1. ScSb/Cd2SeTe (110) metal-semiconductor junction: ML-DFT-r2SCAN interface energy -0.35 J/m^2
2. YZr5Sn3 (P-62m, no. 189): ML-DFT-r2SCAN predicted bandgap 0.00 eV
3. Pt2CrTiO6 (Cmmm, no. 65): ML-r²SCAN+U modulus of elasticity in shear 84 GPa
4. YSi2VO8 (I-42m): ML-DFT-r2SCAN B0 152 GPa
5. La5Cu6O4S7 (Imma, no. 74), neutral missing O atom (v_{O}), oxygen chemical potential at its upper limit: ML-DFT-r2SCAN ΔEf 5.51 eV
6. melt-quenched amorphous S55Ge35Sb10: ML-DFT-HSE06 (remark: a learned potential made the glass) predicted bandgap energy with band tails omitted 2.27 eV
7. MnIr7 (Fm-3m), (111) surface: ML-DFT-r2SCAN surface formation energy 2.41 J/m^2
8. MgV3O(PO4)3 (P21), Mg and V on each other's sites, charge: 0: ML-DFT-r2SCAN swap energy ΔE_swap for two nearby atoms 0.92 eV
9. melt-quenched amorphous SnO2-SiO2 (molar ratio 68:32): ML-r²SCAN+rVV10 (remark: a learned potential made the glass) formation energy -2.07 eV per atom
10. FrZnI3 (Cmc21), (021) surface: ML-r²SCAN+rVV10 surface formation energy 0.18 J/m^2
11. Ba4RuH10 (Cmmm): ML-r²SCAN0 ε_inf 3.85
12. NbPd3 on Si(111), with segregated Sn: ML-r²SCAN with HSE06 band edges (remark: this method failed a lab check) electron barrier height 0.57 eV
13. Fm-3m SrF2(110) on C2/c SrGeO3(11-1): ML-r²SCAN+rVV10 (remark: this method failed a lab check) interface separation energy 0.70 J/m^2
14. SrS3B8 (P6/mmm, no. 191): ML-r²SCAN, quasi-harmonic to first order mean linear thermal expansion coefficient at room temperature from r2SCAN 5.5 10⁻⁶/K
15. Co3Ge (P-6m2, no. 187): ML-DFT-PBEsol formation energy per atom -0.06 eV per atom
16. Mg2Zn(BO3)2 (R-3m, no. 166): ML-DFT-r2SCAN static εr 9.8